Estimates for ideal, clean interfaces

trigonal BaZnO2(10-10) on a hexagonal Al5C3N(0001) substrate by ML-predicted r²SCAN+rVV10 -> interface separation energy 1.82 J m-2
tetragonal Mn2Au(110) on a tetragonal MoO2(101) substrate by ML-predicted r²SCAN+rVV10 -> interface separation energy 2.17 J m-2
P63/mmc Ta2GaC(0001) on Fm-3m MgS(100) by ML-predicted r²SCAN+rVV10 (remark: this method failed a lab check: work of separation) -> interface separation energy 1.62 J m-2
R-3m B6As(01-12) on P63/m Ba4Ta2O9(0001) by ML-predicted r²SCAN+rVV10 -> interface separation energy 0.47 J m-2
cubic Pd16S7(110) on a cubic Na2S(110) substrate by ML-predicted r²SCAN+rVV10 (remark: this method failed a lab check: work of separation) -> interface separation energy 1.21 J m-2
rhombohedral ZnTiO3(0001) on a cubic AlSb(111)A substrate by ML-predicted r²SCAN+rVV10 -> interface separation energy 1.41 J m-2
cubic AlAs(100) on a cubic ZnGa2O4(100) substrate by ML-predicted r²SCAN+rVV10 -> interface separation energy 3.13 J m-2
monoclinic CuAl(10-1) on a cubic Ca(100) substrate by ML-predicted r²SCAN+rVV10 -> interface separation energy 2.22 J m-2
orthorhombic PtGe2(110) on a trigonal MgI2(0001) substrate by ML-predicted r²SCAN+rVV10 (remark: this method failed a lab check: work of separation) -> interface separation energy 0.2 J m-2
Pt(001)/SrO(110) (rock salt type) by ML-predicted r²SCAN+rVV10 (remark: this method failed a lab check: a work of adhesion's change between two substrates) -> work of interfacial separation per unit area 1.71 J m-2
P63/mmc Ru(10-11) on P63/mmc La(0001) by ML-predicted r²SCAN+rVV10 -> interface separation energy 3.98 J m-2
cubic K2PdCl6(110) on a tetragonal SnO2(110) substrate by ML-predicted r²SCAN+rVV10 -> interface separation energy 0.47 J m-2
Pm-3m MgAg(100) on R-3m Sr3P2O8(01-12) by ML-predicted r²SCAN+rVV10 (remark: this method failed a lab check: work of separation) -> interface separation energy 0.83 J m-2
TiSi2(111) [Fddd] on an orthorhombic YGe(111) substrate by ML-predicted r²SCAN+rVV10 -> interface separation energy 2.03 J m-2
F-43m CdTe(110) on F-43m YNiSb(110) by ML-predicted r²SCAN+rVV10 -> interface separation energy 1.6 J m-2
tetragonal Nb5Te4(110) on a tetragonal NbPd3(101) substrate by ML-predicted r²SCAN+rVV10 -> interface separation energy 2.36 J m-2
half-Heusler ZrCoBi(110) on a perovskite LaLuO3(001) substrate by ML-predicted r²SCAN+rVV10 -> interface separation energy 2.14 J m-2
monoclinic MoO2(10-1) on an α-B6O(0001) substrate by ML-predicted r²SCAN+rVV10 (remark: this method failed a lab check: work of separation) -> interface separation energy 4.07 J m-2
cubic ZrN(100) on a rhombohedral BaSnF6(11-20) substrate by ML-predicted r²SCAN+rVV10 (remark: this method failed a lab check: work of separation) -> interface separation energy 2.13 J m-2
Im-3m Ta(110) on I4/mcm W5Si3(100) by ML-predicted r²SCAN+rVV10 -> interface separation energy 3.64 J m-2
L12 Ni3Si(110) on an orthorhombic HfSi(001) substrate by ML-predicted r²SCAN+rVV10 -> interface separation energy 4.18 J m-2
orthorhombic Hf3AlN(001) on a C49 ZrSi2(021) substrate by ML-predicted r²SCAN+rVV10 -> interface separation energy 2.94 J m-2
Sc(0001) on Hf-ended HfB2(0001) (aluminium diboride structure) by ML-predicted r²SCAN+rVV10 (remark: this method has passed no lab check, and failed one on pairs that react) -> work of interfacial separation per unit area 3.71 J m-2
cubic BaSe(100) on a rhombohedral ScAlCO(01-12) substrate by ML-predicted r²SCAN+rVV10 -> interface separation energy 0.5 J m-2
B2 TbMg(100) on a NaCl-type NdS(100) substrate by ML-predicted r²SCAN+rVV10 -> interface separation energy 1.47 J m-2
fcc Cu(100) on a cubic MgAg(100) substrate by ML-predicted r²SCAN+rVV10 -> interface separation energy 2.3 J m-2
Ir(111)/B-terminated ScB2(0001) (aluminium diboride type) by ML-predicted r²SCAN+rVV10 (remark: this method has passed no lab check, and failed one on pairs that react) -> work of interfacial separation per unit area 5.22 J m-2
CsCl-type NdCd(100) on a hexagonal Ta2GaC(0001) substrate by ML-predicted r²SCAN+rVV10 -> interface separation energy 3.21 J m-2
cubic La(100) on a hexagonal SrCuAs(10-10) substrate by ML-predicted r²SCAN+rVV10 (remark: this method failed a lab check: work of separation) -> interface separation energy 1.55 J m-2
Ba(110)/ZnTiO3(10−14) (ilmenite type) by ML-predicted r²SCAN+rVV10 (remark: this method failed a lab check: a work of adhesion's change between two substrates) -> work of interfacial separation per unit area 1.55 J m-2
antiperovskite Ti3AlC(100) on an orthorhombic Cu3Ge(001) substrate by ML-predicted r²SCAN+rVV10 -> interface separation energy 3 J m-2
fluorite-type NiSi2(111) on a cubic CsHgF3(100) substrate by ML-predicted r²SCAN+rVV10 (remark: this method failed a lab check: work of separation) -> interface separation energy 2.37 J m-2